Surrogate-model predictions

formula & case & functional & remark & result \\
\hline
hexagonal GeO2 & Ga on the Ge sublattice adjacent to one Be atom in place of a host Ge atom & surrogate HSE06 & - & Fermi-level-dependent binding energy at the conduction band's bottom -1.51 eV \\
2H-AlN & 1NN complex of a single Fe atom replacing Al with a vacant N site & surrogate HSE06 & shallow levels aren't counted & +1/0 level, VBM-referenced 2.17 eV \\